Surrogate-model predictions

R-3m Ti5Al2C3(0001) on Pm-3m TmTl(111) by ML-estimated r2SCAN+rVV10 -> interface separation energy 2.93 J/m^2
Cmcm CaAg(010) on Pm-3m VTc(100) by ML-estimated r2SCAN+rVV10 -> interface separation energy 2.56 J/m^2
P6/mmm YCu5(10-10) on Pm-3m AuZn(100) by ML-estimated r2SCAN+rVV10 -> interface separation energy 3.04 J/m^2
film of Pt(100) on K₃Bi(101̄0) by ML-estimated r2SCAN+rVV10 (remark: this method failed a lab check: work of separation) -> interface separation energy 1.79 J/m^2
I4/mmm In(110) on Pm-3m TbZn(110) by ML-estimated r2SCAN+rVV10 -> interface separation energy 1.8 J/m^2
CoSi₂(111)/Re(0001) interface by ML-estimated r2SCAN+rVV10 (remark: this method has passed no lab check, and failed one on pairs that react) -> work of interfacial separation per unit area 4.42 J/m^2
film of AlTi₄N₃(0001) on Mo(111) by ML-estimated r2SCAN+rVV10 -> interface separation energy 4.37 J/m^2
film of Cs₂S(001) on FeAs₂(010) by ML-estimated r2SCAN+rVV10 -> interface separation energy 0.43 J/m^2